These notes report only estimates from a machine-learned model of what the named methods would give, not calculations or measurements. Some random noise has been added.

Here the segregation energy per atom (most stable interface position minus a position inside the semiconductor) for the Mg_Si substitutional defect at the interface between Rh2Ge and Si (100) (remark: an idealized interface) is given by ML-estimated r2SCAN as -2.8 eV.
Estimated work of separation (relaxed, with the impurity staying on whichever surface gives the lower energy) for Ru-terminated RuSi (111) (caesium chloride structure) covered first with S impurities at 1.1e15 cm⁻² and then with Au (001) (remark: not checked against measurements) (ML-estimated r2SCAN): 0.29 J m⁻².
This section concerns the Au (001)-on-NiGe (011) (MnP structure) interface carrying 7.5 Si atoms per square nanometre (remark: not checked against measurements), whose relaxed interfacial work of separation in ML-estimated r2SCAN is 1.7 J m⁻².
Based on ML-estimated r2SCAN, the interfacial dopant segregation energy for Er on Si (110) with interstitial Zr at the interface (remark: an idealized interface) is estimated at -2.5 eV.
This section concerns the Au-Ge pair (Au_Al–Ge_Al) in corundum (Al2O3), whose pairing energy (neutral pair from neutral constituents, energy cost of separating the pair) in ML-estimated HSE06 is 6.14 eV.
For a single vanadium interstitial located at the SiGe (110)/Zn (hcp) boundary (remark: an idealized interface), we find the ML-estimated r2SCAN segregation energy (final minus initial energy as the dopant leaves the semiconductor interior for the best interface site) to be about -2.10 eV.
The interface segregation energy (lowest-energy interface site minus semiconductor bulk site) obtained with ML-estimated r2SCAN for the VSi2/Si (110) heterointerface hosting Cl at an interstitial site (remark: an idealized interface) is about -3.55 eV.
[ML-estimated r2SCAN+rVV10] The film-substrate work of separation (including relaxation, with the impurity remaining on the surface where it is more stable) for the Ni (001)-on-TiO2 (110) (rutile structure) interface carrying 1.3e15 atoms/cm² of Ti (remark: this method failed a lab check: a work of adhesion's change between two substrates) is 3.81 J m⁻².
Q: What is the ML-estimated r2SCAN relaxed separation energy per unit area for W (110) on La2SiO5 (-101) (X1 oxyorthosilicate structure) with 6.2 atoms/nm² of H trapped beneath the film (remark: not checked against measurements)? A: 0.6 J m⁻².
Q: What is the ML-estimated HSE06 binding energy (positive if they attract) (between neutral defects) for Ru on Si's site next to interstitial Al in zinc-blende SiGe (F-43m, an ordered alloy)? A: 2.44 eV.
We consider In (101) on Mo2N (100) (anti-anatase structure) with 8.9 B atoms per square nanometre trapped beneath the film (remark: not checked against measurements), for which the ML-estimated r2SCAN relaxed film-substrate work of separation is about 1.0 J m⁻².
With exchange and correlation described by ML-estimated HSE06, the binding energy Eb (neutral pair from neutral constituents, > 0 is attractive) for substitutional molybdenum neighboring a gold interstitial in elemental silicon-I is about 3.08 eV.
For C on O's site next to Re on Hf's site in HfO2 (Pca21), the ML-estimated HSE06 binding energy (neutral defects, positive means attraction) is about 2.6 eV.
With the ML-estimated HSE06 functional, the stepwise interstitial binding energy for the vanadium interstitial trapped by a vacancy whose nearest neighbours include two Be in elemental silicon (remark: all defects neutral) works out to about 2.2 eV.
Entry for Mo_i-Br_S in tungstenite (WS2) (P6_3/mmc): ML-estimated HSE06 binding energy (positive if they attract) (between neutral defects) = 0.7 eV.
